Estimated by a model fitted to DFT

Crystal & System & Method & Remark & Result \\
\hline
monoclinic HfO2 & Ag_Hf-In_Hf pair & ML-HSE06 & - & reaction energy gain for Ag_Hf(-2) + In_Hf(-1) → Ag_Hf–In_Hf(-3) -0.17 eV \\
α-quartz SiO2 & As_O-Hf_Si complex & estimated HSE06 & shallow levels aren't counted & +1/0 level below the conduction band minimum 4.69 eV \\
ZB GaAs & one Fe atom in place of a host Ga atom and Si occupying one As site side by side & ML-HSE06 & - & binding energy (positive if they attract) (Fe_Ga(0) + Si_As(-1) → Fe_Ga–Si_As(-1)) 0.09 eV \\
4H-SiC & interstitial Be atom in the first coordination shell of Sc at a site normally held by Si & ML-predicted HSE06 & - & binding energy evaluated at the valence band's top 1.49 eV \\